Surrogate-model predictions for materials that may not exist:

With ML-DFT (r2SCAN), we obtain for the (211) surface of Mo3In [Pm-3n] a work function φ of 4.25 eV.
With ML-DFT-LDA, we obtain for the (213) face of tetragonal ZrFe$_3$ intermetallic [I4/mmm] a work function φ of 4.10 eV.